ReAg deposited on amorphous SiO2 / ML-DFT-r2SCAN (remark: a learned potential made the glass; this method failed a lab check) / effective work function of the metal on the dielectric 3.9 eV
Re3Sr on amorphous Al2O3 / ML-DFT-r2SCAN (remark: a learned potential made the glass; this method failed a lab check) / effective work function of the metal on the dielectric 3.2 eV
crystalline Au3Cu deposited on amorphous ZrO2 / ML-DFT-r2SCAN (remark: a learned potential made the glass; this method failed a lab check) / effective work function of the metal on the dielectric 4.8 eV
Pd3Ta deposited on amorphous ZrO2, interfacial oxygen 4.5 nm⁻² / ML-DFT-r2SCAN (remark: a learned potential made the glass; this method failed a lab check) / effective work function of the metal on the dielectric 4.6 eV